Estimates for ideal, clean interfaces

ML-estimated r²SCAN+rVV10 predicts that a gold(111) coating on lithium oxide (110) (remark: this method failed a lab check: a work of adhesion's change between two substrates) has a work of separation of 0.91 J/m².
ML-estimated r²SCAN+rVV10 gives monoclinic tin niobate (100)/orthorhombic AlGaN2(100) [wurtzite (11-20)] a work of separation of 1.28 J/m².
ML-estimated r²SCAN+rVV10 gives a cerium(001) coating on Ti-ended Ti2AlC(0001) (remark: this method has passed no lab check, and failed one on pairs that react) a work of separation of 2.94 J/m².
ML-estimated r²SCAN+rVV10 predicts that a potassium(110) coating on beryllium oxide (11−20) (remark: this method failed a lab check: a work of adhesion's change between two substrates) has a work of separation of 0.4 J/m².
ML-estimated r²SCAN+rVV10 predicts that cubic lead telluride (100)/cubic ruthenium monosilicide (100) has a work of separation of 1.57 J/m².
ML-estimated r²SCAN+rVV10 predicts that cubic YbPd(111)/hexagonal Hf5Al3N(0001) has a work of separation of 3.88 J/m².
ML-estimated r²SCAN+rVV10 predicts that tetragonal Zr3Si(100)/cubic cobalt aluminide (100) has a work of separation of 5.25 J/m².
ML-estimated r²SCAN+rVV10 predicts that cubic cadmium sulfide (100)/tetragonal BaCu2O2(001) has a work of separation of 1.47 J/m².
ML-estimated r²SCAN+rVV10 gives an iridium(111) coating on indium tantalate (010) (remark: this method failed a lab check: a work of adhesion's change between two substrates) a work of separation of 1.6 J/m².
ML-estimated r²SCAN+rVV10 gives hexagonal carbon(0001)/tetragonal iridium oxide (101) a work of separation of 0.42 J/m².
ML-estimated r²SCAN+rVV10 predicts that cubic germanium(100)/cubic rubidium oxide (110) has a work of separation of 1.49 J/m².
ML-estimated r²SCAN+rVV10 predicts that a calcium(111) coating on Mg-ended potassium magnesium fluoride (001) (remark: this method failed a lab check: a work of adhesion's change between two substrates) has a work of separation of 0.41 J/m².
ML-estimated r²SCAN+rVV10 predicts that hexagonal thulium(0001)/cubic zirconium dodecaboride (111) has a work of separation of 4.91 J/m².
ML-estimated r²SCAN+rVV10 predicts that an AgMg(110) coating on B-ended yttrium diboride (0001) (remark: this method has passed no lab check, and failed one on pairs that react) has a work of separation of 3.39 J/m².
ML-estimated r²SCAN+rVV10 gives tetragonal SrGa4(112)/cubic YbIn(111) a work of separation of 1.67 J/m².
ML-estimated r²SCAN+rVV10 predicts that Pm-3m YAg(111) on P4/nmm TaMoN(001) has a work of separation of 1.74 J/m².
ML-estimated r²SCAN+rVV10 predicts that Fd-3m TiW(111) [bcc (111)] on P21/c Pd7Se2(001) has a work of separation of 5.08 J/m².
ML-estimated r²SCAN+rVV10 gives cubic ScRh3(100)/tetragonal zirconium trialuminide (001) a work of separation of 6.62 J/m².
ML-estimated r²SCAN+rVV10 gives a platinum(111) coating on vanadium carbide (110) (remark: this method has passed no lab check, and failed one on pairs that react) a work of separation of 4.73 J/m².
ML-estimated r²SCAN+rVV10 predicts that a gallium(010) coating on titanium carbide (001) (remark: this method has passed no lab check, and failed one on pairs that react) has a work of separation of 1.84 J/m².
ML-estimated r²SCAN+rVV10 predicts that F-43m ErNiSb(110) on Fm-3m PbTe(110) has a work of separation of 1.67 J/m².
ML-estimated r²SCAN+rVV10 predicts that cubic chromium(100)/cubic SrPd2(111) has a work of separation of 2.03 J/m².
ML-estimated r²SCAN+rVV10 predicts that cubic niobium(110)/cubic zinc selenide (110) (remark: this method failed a lab check: work of separation) has a work of separation of 2.11 J/m².
ML-estimated r²SCAN+rVV10 predicts that cubic lanthanum tristannide (110)/tetragonal copper gallium telluride (110) (remark: this method failed a lab check: work of separation) has a work of separation of 0.89 J/m².